Learned estimates of DFT results for possibly hypothetical materials (not calculations)

With ML-r2SCAN+rVV10, we obtain for Mg3ZnTe4 in P1 a mean electron mass of 0.21 m_e.
Calculations on amorphous Ag22Ga15Se63 with ML-r2SCAN with HSE06's shift (remark: a learned potential made the glass; this method failed a lab check) yield a predicted Tauc gap of 0.9 eV.
Calculations on BeGaSbS in P1 with ML-r2SCAN meta-GGA yield a bulk modulus of 66 GPa.
With ML-r2SCAN+rVV10, we obtain for triclinic C$_{18}$H$_{34}$CoN$_4$O$_{14}$ in P$\bar{1}$ a mean electron mass of 15 m_e.
Calculations on Ca6CuN in C2/m with ML-r2SCAN meta-GGA yield a bulk modulus of 26 GPa.
Calculations on monoclinic CsRb$_7$Au$_2$O in Pm with ML-r2SCAN meta-GGA yield a plasma frequency of 1.3 eV.
Calculations on hexagonal NiZn$_3$ in P$\bar{6}$m2 with ML-r2SCAN meta-GGA yield a bulk modulus of 130 GPa.
With ML-r2SCAN meta-GGA, we obtain for Sc3Zr3LaN8 in R-3m a predicted band gap of 0.3 eV.
With ML-r2SCAN+rVV10 with HSE06 band edges, we obtain for Fm-3m NaCl(100) on Pmc21 ScAlN2(100) [wurtzite (11-20)] a valence offset (film less substrate) of -3.3 eV.
Calculations on orthorhombic lead scandium antimonate in Imm2 with ML-r2SCAN+U and HSE06 yield an electronic permittivity of 5.1.
With ML-r2SCAN with HSE06 band edges, we obtain for the point defect B$_{\mathrm{i}}$ in tetragonal boron oxyfluoride in P4/nmm (remark: further charges may be stable) a transition level above valence band (0/-1) of 6.3 eV.
With ML-r2SCAN meta-GGA, we obtain for monoclinic P$_2$Po$_2$O$_9$ in Cc (remark: without LO-TO splitting) a top optical phonon of 1126 cm-1.